* CaIn₂P₂(0001) grown on trigonal La₂O₃(0001): ML-r2SCAN+rVV10 with HSE06 band edges ΔE_v (film relative to the substrate) 3.0 eV
* rhombohedral Ba₂V₃(BI₄)I₁₈ (R3): ML-hybrid DFT (HSE06) predicted energy gap 1.0 eV
* triclinic Ag₂RuCl₆ (P-1), (101) facet: ML-r2SCAN+rVV10 VBM depth below vacuum 6.5 eV
* non-crystalline Ti₀.₅₄Si₀.₄₄Sr₀.₀₂O₀.₉₉N₀.₆₆: an ML model of a learned potential ρ_mass 3.6 g/cc
* Al6Sn2Sb2Te5 (R-3m): ML-r2SCAN+rVV10 hole effective mass m_p* 0.5 m₀
* orthorhombic SrTi₄(PO₄)₆ (C222₁): ML-DFT (r2SCAN) (remark: without LO-TO splitting) top zone-centre optical mode 1243 1/cm
* V₃Pt on top of InAlP₂(001): ML-r2SCAN with HSE06 band edges (remark: this method failed a lab check) E_c − E_F at the interface 1.1 eV
* rhombohedral Cd₂In₂Rh (R-3m), (01-12) facet: ML-r2SCAN+rVV10 surface energy per unit area 0.9 J/m²
* orthorhombic CsScMgTe₃ (Cmcm): ML-DFT (r2SCAN) E_form -1.4 eV per atom
* PbSe(100) grown on Sr₃SiO(100): ML-r2SCAN+rVV10 with HSE06 band edges ΔE_v (film relative to the substrate) -0.9 eV
* orthorhombic ZrSnO₃ (Pca2₁): ML-DFT (r2SCAN) (remark: without LO-TO splitting) top zone-centre optical mode 704 1/cm
* cubic ErVSi (P-43n): ML-DFT-PBEsol bulk elastic modulus 105 GPa